Approximate values: calculated results with some random noise added.

Note that the approximate hybrid DFT (HSE06) complex binding energy (neutral pair from neutral constituents, positive = bound) for the (O(i) + Be(Si)) complex in 4H-SiC (remark: Be_Si–O_i can rearrange into a lower defect) is 2.74 eV.
For the tin dopant replacing silicon at site 1 of atomic plane 5 (coordinated by 4 Si) at the interface between silicon and amorphous Mo0.33Si0.67, sample 3, the ΔΦBn expected from approximate HSE06 + SOC is about -0.09 eV.
We consider the (P(Si) + C(N)) complex in sinoite (Si2N2O), for which the approximate DFT (r2SCAN) lowest energy found relative to the nearest-neighbour configuration for defects 3.21 Å apart in charge state 0 is 1.09 eV.
The short answer is that the approximate r2SCAN+rVV10 with HSE06 band edges CBO (BaTiO3 − Ga2AsP) for P4mm barium titanate (110) deposited on P-4m2 Ga2AsP(100) [zincblende (110)] is -2.4 eV.
Turning to Eu on Ge(001), the approximate r2SCAN with HSE06 band edges electron injection barrier amounts to 0.4 eV.
Approximate hybrid DFT (HSE06) | an interfacial Cd impurity occupying the Al, Ga or In site in the In0.5Al0.5P-on-In0.5Ga0.5P(001) heterostructure (1.55·10¹⁴ at./cm²) | energy of segregation to the interface from within In0.5Al0.5P | about -0.06 eV
For the (Li(Mg) + Ga(Mg)) complex in cubic MgO (Fm-3m), we find the approximate hybrid DFT (HSE06) complex binding energy (neutral pair from neutral constituents, positive = bound) to be about 6.14 eV.
